monoclinic Cr1 Ga1 O3 (C2/c) / ML-r²SCAN+U and HSE06 / highest infrared-active longitudinal optical mode frequency: 811 1/cm
Hf2ScPd4Ge4 (Immm) / ML-DFT-r2SCAN / reflectance at 650 nm: 50 %
tetragonal Ca1 Pd9 Sc2 (P4/mmm) / ML-DFT-r2SCAN / ρλ along the most favorable axis: 12 ×10⁻¹⁶ Ω m²
HfZr2Rh9 (P4/mmm) / ML-DFT-r2SCAN (remark: probably metallic, and in good metals electrons carry most of the heat) / amorphous limit of the lattice thermal conductivity: 1.1 W/(m K)